Surrogate-model predictions

Formula, Functional, Remark, Ideal work of separation (W_sep) [J m-2]
MoSi₂(101) (I4/mmm)/LiTaO₃(112̄0) (R3c), ML-predicted r2SCAN+rVV10, this method failed a lab check: work of separation, 1.4
Pt(111) (Fm3̄m)/Pb(111) (Fm3̄m), ML-predicted r2SCAN+rVV10, -, 3